compound  space group  theory  highest plasma frequency [eV]
Zr<sub>2</sub>PdZn  Pmma  ML-DFT-r2SCAN  4.16
VPt<sub>9</sub>Hf<sub>2</sub>  P4/mmm  ML-DFT-r2SCAN  3.05